About these data: all values are estimated by a machine-learned model of the named method and are neither calculated nor measured. Some random noise has been added.

The short answer is that the ML-r2SCAN best-site segregation energy for the Ta2Si/SiGe(001) interface with Ag at an interstitial site (remark: an idealized interface) is about -2.3 eV.
Density functional theory with ML-r2SCAN puts the segregation energy for one C atom in place of a host Si atom at an interface site in the NbO (relaxed from COD 1010410)/Si(111) stack (remark: an idealized interface) at about -1.0 eV.
Within ML-r2SCAN, the interfacial segregation energy (energy at the preferred interface site, taking the semiconductor interior as zero) for the Pd_i defect at the interface between Pb and Si(110) (remark: an idealized interface) comes to about -1.6 eV.
Within ML-r2SCAN, the interfacial segregation energy (energy at the preferred interface site, taking the semiconductor interior as zero) for the Ta_i defect sitting between the HfH2 film and the Si(001) surface (remark: an idealized interface) comes to -1.84 eV.
The short answer is that the ML-r2SCAN energy of segregation (dopant at the optimal interface site minus dopant in the semiconductor) for the Sb/Ge(110) heterointerface hosting a single W interstitial (remark: an idealized interface) is about -1.90 eV.
ML-r2SCAN predicts the bulk-to-interface segregation energy for the Li_i defect placed at the Sr5Ge3 (relaxed from COD 8101451)-on-Si(110) interface (remark: an idealized interface) to be -0.5 eV.
[ML-r2SCAN] The segregation energy (negative when the best interface site is more stable than a site inside the semiconductor) for an interface between LaGe and SiGe(110) containing an interstitial Al atom (remark: an idealized interface) is about -2.77 eV.
With the ML-r2SCAN functional, the segregation energy per atom (most stable interface position minus a position inside the semiconductor) for interstitial N at the buried interface of NiGe-covered SiGe(001) (remark: an idealized interface) works out to -1.6 eV.
Based on ML-r2SCAN, the dopant segregation energy for the Pd interstitial located at the Si(001)/amorphous Ga0.7La0.3O1.5 boundary (remark: an idealized interface; a learned potential made the glass) is estimated at -0.5 eV.
ML-r2SCAN | an interface between Mg and SiGe(001) containing an extra Li atom between lattice sites (remark: an idealized interface) | segregation energy per dopant atom | -1.29 eV
The bulk-to-interface transfer energy (dopant energy at the best interface site minus that in the semiconductor) that ML-r2SCAN assigns to one Mo atom in an interstitial position in the interfacial region of Cu (fcc)/Si(001) (remark: an idealized interface) is -1.34 eV.
Using ML-r2SCAN, we find that the segregation energy (minimum dopant energy over interface sites minus its energy within the semiconductor) for the Se-on-Ge substitution at the buried interface of ScCu2Ga-covered Ge(001) (remark: an idealized interface) is about -3.3 eV.
According to ML-r2SCAN, the interfacial segregation energy for In on a host lattice site at the interface of amorphous HfTiO4 on Si(001) (remark: an idealized interface; a learned potential made the glass) equals 0.1 eV.
ML-r2SCAN predicts the interface segregation energy (lowest-energy interface site minus semiconductor bulk site) for a single Ag interstitial at the plane of contact between YPb3 (relaxed from COD 1522335) and Ge(001) (remark: an idealized interface) to be about -2.2 eV.
The ML-r2SCAN functional places the dopant segregation energy for an extra Zn atom between lattice sites at the interface that SiGe(001) forms with C49-TiSi2 (remark: an idealized interface) at -1.86 eV.
With ML-r2SCAN, the bulk-to-interface segregation energy for Sb substituting for Si at the interface that SiGe(110) forms with Li (remark: an idealized interface) is -1.5 eV.
Estimated segregation energy (negative when the best interface site is more stable than a site inside the semiconductor) for PtGe on Si(111) with the Mn_i defect at the interface (remark: an idealized interface) (ML-r2SCAN): about -1.21 eV.
